Machine-learning estimates, not calculations

We ran surrogate r2SCAN+rVV10 on P63/mmc Ti2GaC(0001) on F-43m InP(111)B (remark: this method failed a lab check: work of separation) and found that its work of separation is 3.84 J/m^2.
We ran surrogate r2SCAN+rVV10 on Fm-3m CaF2(111) on I41/amd LuPO4(100) and found that its work of separation is 1.07 J/m^2.
When orthorhombic SrTa2O6(100) with a TaN(10-11) [P-6m2] overlayer is calculated with surrogate r2SCAN+rVV10 (remark: this method failed a lab check: work of separation), the work of separation is 2.41 J/m^2.
We ran surrogate r2SCAN+rVV10 on orthorhombic AuSn4(001) with a hexagonal ZrNi3(10-10) overlayer and found that its work of separation is 2.85 J/m^2.